Crystal  Space group  Case  Theory  Remark  Result
C2/m BiSe2(100) on Cmcm LaRh(010)  -  -  ML-r²SCAN+rVV10  this method failed a lab check  work of separation 2.13 J/m2
Mn6Zn2Pb3O17  C2/m, No. 12  -  ML-DFT-HSE06  -  clamped-ion dielectric permittivity ε(∞) 5.48
AgMgPO4  I-4, No. 82  -  ML-DFT-r2SCAN  -  effective mass of electrons 0.53 m_e
Ti5TaIn2  I4/mmm  (100) surface  ML-DFT-r2SCAN  -  surface formation energy 1.83 J/m2
amorphous Si0.83Zr0.17OxNy (N/(N+O) = 0.51)  -  -  ML-r²SCAN+rVV10  a learned potential made the glass  density ρ 3.25 g/cm3
Hf3Ti2Sc3  P63/mcm  (11-20) surface  ML-DFT-r2SCAN  -  surface formation energy 1.60 J/m2
β-(InxGa1−x)2O3 (x = 0.25)/β-(AlxGa1−x)2O3 (x = 0.75) heterojunction (substrate: β-Ga2O3(010))  -  -  an ML model of a dielectric-dependent hybrid + spin-orbit coupling  this method failed a lab check  conduction band step from β-In0.5Ga1.5O3 to β-Al1.5Ga0.5O3 1.95 eV
LaZn4 on CdSe(0001)  -  -  ML-DFT-r2SCAN  -  interface energy E_int -1.06 J/m2
InGaO3 (0001) (P6_3/mmc) on top of PdCoO2 (01-12) (R-3m)  -  -  ML-r²SCAN+rVV10  this method failed a lab check  work of separation 1.29 J/m2
RbMgAl2Sb3  P2_1/m, No. 11  -  ML-DFT-HSE06  -  estimated band-gap energy 1.08 eV
KCoS2  P-3m1, No. 164  (01-14) surface  ML-DFT-r2SCAN  -  ionization potential 3.55 eV
β-(AlxGa1−x)2O3 (x = 0.25)/β-Al0.75In0.5Ga0.75O3 heterojunction (substrate: β-AlGaO3(001))  -  -  an ML model of a dielectric-dependent hybrid + spin-orbit coupling  this method failed a lab check  valence band step from β-Al0.75In0.5Ga0.75O3 to β-Al0.5Ga1.5O3 -0.20 eV
U2Cr2C3  C2/m, No. 12  (1 3 1) surface  ML-r²SCAN+D4  -  work function 3.28 eV
SrAcCuO4  Cmcm, No. 63  -  ML-DFT-r2SCAN  -  enthalpy of formation -2.51 eV/atom
Bi2P  R-3m, No. 166  -  ML-r²SCAN+rVV10  -  enthalpy of formation 0.09 eV/atom
Ba3Zn2Ge4  C2/m, No. 12  -  ML-DFT-r2SCAN  -  bulk modulus B 47.4 GPa